Within ML-r²SCAN, the (101) facet of Y₃Si₂ in P4/mbm, #127 is found to have a surface formation energy of 1.29 J m-2.
The (110) surface of Al4S9 in F-43m was studied in ML-r²SCAN, where its surface formation energy equals 0.13 J m-2.
The (001) surface of CuInSnS4 in Imma was studied in ML-r²SCAN, where its surface formation energy equals 0.43 J m-2.
Within ML-r²SCAN+U, the (10-11) surface of LaCrTiO6 in P-31c is found to have a surface formation energy of 0.66 J m-2.
Within ML-r²SCAN, the (110) surface of Mg3CdBi8O16 in P2 is found to have a surface formation energy of 0.51 J m-2.
Within ML-r²SCAN, the (101̄0) facet of PtCoF₆ in P6̄2c, #190 is found to have a surface formation energy of 0.41 J m-2.
Within ML-GGA-PBEsol, the (011) surface of Hf2RuSi in Ama2 is found to have a surface formation energy of 2.07 J m-2.
The (010) facet of Al₃Rh₂Ba in Cmcm, #63 was studied in ML-r²SCAN, where its surface formation energy equals 1.12 J m-2.
Within ML-r²SCAN, the (110) facet of ordered Sr₂.₄Ca₁.₆Sb₂O in C2/c, #15 is found to have a surface formation energy of 0.72 J m-2.
Within ML-GGA-PBEsol, the (110) surface of HfBi9BRuRh5 in P4/mmm is found to have a surface formation energy of 0.59 J m-2.
The (1-10) surface of GaHfBO5 in P-1 was studied in ML-r²SCAN, where its surface formation energy equals 0.99 J m-2.
The (0001) facet of Pt₃Cr in P6₃/mmc, #194 was studied in ML-r²SCAN, where its surface formation energy equals 1.72 J m-2.
The (102) facet of ThYSi₂ in Pmma, #51 was studied in ML-r²SCAN, where its surface formation energy equals 1.18 J m-2.
The (010) surface of Ca5GdGe3 in Imm2 was studied in ML-r²SCAN, where its surface formation energy equals 0.70 J m-2.
The (101) facet of PtCa in I4/mmm, #139 was studied in ML-r²SCAN+rVV10, where its surface formation energy equals 1.05 J m-2.
Within ML-r²SCAN, the (011̄2) facet of Ga₂TaV₂B₂ in P3̄m1, #164 is found to have a surface formation energy of 2.21 J m-2.